Machine-learning estimates, not calculations

At the ML-predicted HSE06 level, interstitial Mn (Mn_{i}) diffusion in α-quartz germanium dioxide (charge state +1) shows a migration barrier of 0.35 eV. At the surrogate HSE06 level, Hf replacing Ga neighboring Ca replacing Ga in gallium nitride shows a pairing energy (neutral pair from neutral constituents, positive means attraction) of 3.28 eV. According to estimated HSE06, Mg replacing Zn neighboring Ga replacing Zn in zinc oxide has a pairing energy (Ga_{Zn}^{+} + Mg_{Zn}^{0} -> (Ga_{Zn}-Mg_{Zn})^{+}, positive means attraction) of -0.02 eV. At the ML-HSE06 level, S replacing O neighboring N replacing O in c-indium oxide (remark: shallow levels aren't counted) shows a (5+/3+) transition level above the valence band of 0.46 eV. At the ML-estimated HSE06 level, a vacant As site neighboring Nb replacing Ga in gallium arsenide (remark: shallow levels aren't counted) shows a (2+/+) double donor level below the conduction band of 1.15 eV. At the ML-r2SCAN level, interstitial Pt (Pt_{i}) diffusion in zinc telluride (charge state +2) shows a migration barrier of 0.79 eV. According to ML-HSE06, Te on N's site next to interstitial H in beta-Si3N4 (space group P63/m) (remark: shallow levels aren't counted) has a (2+/0) transition level above the valence band of 2.41 eV. At the ML-estimated HSE06 level, Lu replacing Hf neighboring Br replacing O in monoclinic hafnium oxide (space group P21/c, monoclinic) shows a pairing energy (Fermi level at the host's own trapped hole's level, positive means attraction) of 0.78 eV. According to ML-estimated r2SCAN, Y migration by the vacancy mechanism in TaN (space group P-6m2) (WC-type, on N's site, paired with a vacancy of N) has a migration barrier of 4.72 eV. At the ML-predicted HSE06 level, the F interstitial neighboring Re replacing Zr in m-zirconia (remark: shallow levels aren't counted) shows a (2−/3−) triple acceptor level above the valence band of 5.02 eV. According to surrogate HSE06, Mg replacing Al neighboring Be replacing Al in rhombohedral lanthanum aluminate (space group R-3c, rhombohedral) has a pairing energy (Be_{Al}^{2+} + Mg_{Al}^{0} -> (Be_{Al}-Mg_{Al})^{2+}, positive means attraction) of 0.52 eV. According to surrogate HSE06, K replacing Si neighboring C replacing Si in quartz (silica) (space group P3221, trigonal) (remark: shallow levels aren't counted) has a (2+/+) double donor level below the conduction band of 7.46 eV. At the estimated r2SCAN level, interstitial Na (Na_{i}) diffusion in bixbyite yttrium oxide (charge state +1) shows a migration barrier of 1.43 eV. According to surrogate HSE06, Sb replacing Zr neighboring Fe replacing Si in zircon (ZrSiO4) has a pairing energy (neutral pair from neutral constituents, positive means attraction) of 3.58 eV. According to ML-predicted r2SCAN, vacancy-mediated Ga diffusion on the Al sublattice in aluminum arsenide (charge state -3) has a migration barrier of 1.92 eV. According to estimated HSE06, Mo replacing La neighboring Hf replacing La in hexagonal lanthanum oxide (remark: shallow levels aren't counted) has a (0/−) acceptor level above the valence band of 4.55 eV.